compound & symmetry & case & functional & formation energy [eV] \\
\hline
zirconium niobium germanide (Zr2NbGe6) & No. 21 & neutral niobium-site vacancy (VNb), Nb-rich conditions & ML-DFT-r2SCAN & 3.17 \\